Surrogate-model predictions

crystal & case & theory & binding energy (positive if they attract) (C_Si(0) + Si_i(-1) → C_Si–Si_i(-1)) [eV] \\
\hline
diamond cubic elemental silicon & substitutional C dopant complexed with the Si self-interstitial (C$_{\mathrm{Si}}$–Si$_{\mathrm{i}}$) & ML-estimated HSE & 1.48 \\